Every entry in this file is a machine-learned estimate of what the listed functional would return, not a calculated or measured result. Some random noise has been added.

[estimated hybrid DFT (HSE06)] The binding energy (positive if they attract) (between neutral defects) for the H-Al pair (H_P–Al_i) in zincblende gallium(III) phosphide (F-43m) is about 3.3 eV.
The estimated hybrid DFT (HSE06) value of the binding energy for neutral defects (positive if bound) for the Liᵢ-Taᵢ associate in germanium (Ge) is 0.9 eV.
[estimated hybrid DFT (HSE06)] The binding energy (> 0 is attractive) for neutral pair from neutral constituents for C on O's site next to P on Sc's site in cubic Sc2O3 (Ia-3) is 5.6 eV.
With exchange and correlation described by estimated DFT (r2SCAN), the segregation energy (energy change on moving the dopant from inside the semiconductor to its most stable interface site) for substitutional tin on the Si site at the junction of Nb and SiGe(001) (remark: an idealized interface) is about -0.3 eV.
The estimated DFT (r2SCAN) segregation energy (best interface site versus semiconductor bulk, negative values favour pile-up) for the Ti_i defect at the interface of Si(111) with an overlayer of Hf3Si2 (U3Si2 type) (remark: an idealized interface) is -1.5 eV.
When a complex of a chromium interstitial defect and gold replacing aluminum in alpha-alumina (R-3c) is treated with estimated hybrid DFT (HSE06), the association energy for neutral defects (positive if bound) is 6.2 eV.
For TiN(001) deposited over 1.3e15 chlorine atoms per square centimetre on Mo-terminated Mo3Si(110) (A15 type) (remark: this method has passed no lab check, and failed one on pairs that react), the estimated r2SCAN+rVV10 relaxed interfacial work of separation is 1.7 J m-2.
Result for CoSi2 on Si(111) with a single tungsten interstitial at the interface (remark: an idealized interface), estimated DFT (r2SCAN) level, dopant segregation energy (positive if the dopant prefers the semiconductor interior to every interface site): about -3.2 eV.
Modelling the complex formed by substitutional Cu on the Ga site and the Mn interstitial (Cu_Ga–Mn_i) in monoclinic gallia with estimated hybrid DFT (HSE06), one finds that the association energy (neutral pair from neutral constituents, positive means attraction) is 5.1 eV.
Going by estimated hybrid DFT (HSE06), the stepwise interstitial binding energy for the nitrogen interstitial held at a vacancy whose nearest neighbours include three Be in α-germanium (remark: all defects neutral) should be 4.71 eV.
